Estimates, from a fitted model

Columns: ML-estimated thermal conductivity κ [W/(cm K)]; ML-estimated bulk modulus K [GPa]; ML-estimated Debye temperature [K]; ML-estimated mean atomic volume [Å³]; ML-estimated enthalpy of formation ΔH_f [eV/atom]
Mn₃Ge₂Te₆: 0.016, 28.3, 156, 27.6, -0.34
Li6Ti5CoO14: 0.026, 132, 635, 9.50, -2.85
TiAg2TeO6: 0.015, 112, 324, 12.72, -1.50
OPSb: 0.051, 24.0, 253, 20.8, -0.86
H₈WF₂S₆: 0.015, 11.8, 204, 14.76, -0.53
Ni₀.₉Mg₀.₁CO₃: 0.063, 133, 623, 9.15, -1.56
Sn₃NiP₄: 0.15, 79, 312, 20.2, -0.20
NbAg₃S₃.₀₂Se₀.₉₈: 0.0079, 26.6, 180, 25.7, -0.51
Rb2AgAs: 0.009, 18.7, 143, 32.9, -0.41
SrCoSn (P6₃/mmc, #194): 0.035, 41.1, 233, 25.0, -0.36
AgGeFO: 0.021, 43.0, 229, 14.87, -1.44
La₃Sc₅O₁₂: 0.043, 164, 547, 13.15, -3.91
Ce₃Bi₅O₁₂: 0.014, 73, 276, 16.36, -2.30
LiFe4Cl3O5: 0.050, 55, 339, 15.01, -1.58
TmSb₂Pd₄: 0.09, 122, 201, 18.37, -0.80
KNi₂Ga₂: 0.21, 43.2, 235, 20.1, -0.26